Values estimated by a neural network for possibly hypothetical materials (not simulated directly):

At the ML-r2SCAN+rVV10 level, InFe4Te3As2 in P-1 shows a plasma energy of 1.10 eV.

According to ML-r2SCAN+U, the Sc3InO6 (10-11) surface in R3 has a VBM depth below vacuum of 5.96 eV.